Surrogate-model predictions

Compound & Method & Ideal work of separation (W$_{sep}$) [J/m^2] \\
\hline
InSe(0001) [P6$_3$/mmc]/LaAlO$_3$(0001) [R$\bar{3}$c] stack & estimated r²SCAN+rVV10 & 0.3 \\
Bi$_2$Ru$_2$O$_7$(111) [Fd$\bar{3}$m]/Pb(111) [Fm$\bar{3}$m] stack & estimated r²SCAN+rVV10 & 1.3 \\
Pd(111) [Fm$\bar{3}$m]/V$_3$Si(100) [Pm$\bar{3}$n] stack & estimated r²SCAN+rVV10 & 4.9 \\
P63/mmc NiSb(0001) on Pm-3m TiRu(110) & estimated r²SCAN+rVV10 & 4 \\